Compound  Symmetry  Theory  Remark  Result
orthorhombic TaCo5BiSe  Cmmm, orthorhombic  ML-r2SCAN+rVV10  -  formation energy -0.02 eV per atom
amorphous Mg47Si46Al7 oxide  -  ML-r²SCAN  a learned potential made the glass  formation energy -2.94 eV/atom